monoclinic La3MgB5O13 (C2) by ML-r²SCAN → mean sound speed 4.29 km/s
CaAl2P2 (R-3m) by ML-r²SCAN → mean sound speed 5.11 km/s
tetragonal Ni3Pt12Cu (P4/mmm) by ML-r²SCAN → mean sound speed 2.38 km/s
rhombohedral Mn2SiO4 (R-3) by ML-r2SCAN+U → mean sound speed 3.29 km/s
tetragonal Ca4Cr2Te2Se5 (P4/mbm) by ML-r2SCAN+rVV10 → mean sound speed 2.68 km/s
orthorhombic Sc3AuGa3 (Cmmm) by ML-r²SCAN → mean sound speed 3.11 km/s
triclinic Rb7CeHf7Al14P14O23 (P-1) by ML-r²SCAN → mean sound speed 3.08 km/s
triclinic Ge9Cs16ClCuPO8 (P-1) by ML-r2SCAN+rVV10 → mean sound speed 1.62 km/s
Sb5As4Se (I4/m) by ML-r²SCAN → mean sound speed 2.18 km/s
orthorhombic EuBr2 (Pbca) by ML-r²SCAN → mean sound speed 1.76 km/s
monoclinic Mn16Cd8Ge8N7Cl (C2) by ML-r²SCAN → mean sound speed 2.80 km/s
monoclinic La3RuSi3 (C2/m) by ML-r²SCAN → mean sound speed 2.76 km/s
LaCoSO6 (C2) by ML-r2SCAN+U → mean sound speed 3.78 km/s
hexagonal LaNbSi3 (P6_3/mmc) by ML-r²SCAN → mean sound speed 4.22 km/s
La2Pt3Zn2 (Cmcm) by ML-r²SCAN → mean sound speed 1.54 km/s
monoclinic Co2FeSe6 (C2/m) by ML-r2SCAN+rVV10 → mean sound speed 2.08 km/s
triclinic Tl2Te2O7 (P1) by ML-r2SCAN+U → mean sound speed 2.23 km/s
MoS3 (P-1) by ML-r2SCAN+rVV10 → mean sound speed 2.67 km/s
tetragonal Ta4NiZn (P4/mcc) by ML-r²SCAN → mean sound speed 3.05 km/s
hexagonal BiPt3Te8 (P6_3mc) by ML-r²SCAN → mean sound speed 1.68 km/s
Zn3In24O40 (Cm) by ML-r²SCAN → mean sound speed 3.17 km/s
Ga3RhAl3Si2 (P-62m) by ML-r²SCAN → mean sound speed 3.54 km/s
rhombohedral HfNiAgIn (R-3m) by ML-r²SCAN → mean sound speed 2.11 km/s
Ti2HgTe4S (P-3m1) by ML-r²SCAN → mean sound speed 1.75 km/s